rhombohedral Ge2ZrTiO6 (#160), Ta_{Zr} defect / ML-HSE06 (remark: further charges may be stable) / transition level below conduction band (+1/0) 0.8 eV
LaTa2NbAs6 (I4/mmm) / ML-r²SCAN / states at Fermi level 0.38 per eV per atom
Ga2MoIn (P4/mmm) / ML-r²SCAN / interband ε2 (1 eV) 19
triclinic C34H24Br2O6 (#2) / ML-r²SCAN+rVV10 / predicted least direct gap 2.2 eV
Mg2Os5B4 (Fmmm) / ML-r²SCAN / interband ε2 (0.5 eV) 67
orthorhombic SnSiTaS4 (#74) / ML-r²SCAN / highest plasma frequency 3.7 eV
monoclinic Ni2La2As2N (#12) / ML-r²SCAN / states at Fermi level 0.58 per eV per atom
cobalt disilicide (111)/molybdenum disilicide (110) interface / ML-r²SCAN+rVV10 / contact potential 1.1 eV
film of TiCr2 on c-BN(110) / ML-r²SCAN with HSE06 band edges (remark: this method failed a lab check) / hole barrier 2.6 eV
NiIrAs6 (C2/m) / ML-r²SCAN / formation energy with spin-orbit coupling -0.3 eV/atom
monoclinic Ni8ScP2 (#12) / ML-r²SCAN / interband ε2 (0.75 eV) 57
Y4AgSe3 (Cmmm) / ML-r²SCAN / density 5.9 g/cm³